Learned estimates of DFT results for real and hypothetical materials

## NaBr₂Cl (space group Pnma)
ML-r2SCAN+rVV10 shifted to the HSE06 gap results
α at 589 nm (direct transitions only): 0.0 per μm

## HfRhAs (space group Pnma)
ML-r²SCAN results
phonon free energy Fph(600 K): -165 meV/atom

## Rh5Al6 (space group Pcca), (012) surface
ML-r²SCAN results
direction-averaged surface stress (tensile positive): 2.31 N/m

## ZnFeAlO₄ (space group P2₁)
ML-r2SCAN+U results
mh* along c: 7.7 m_e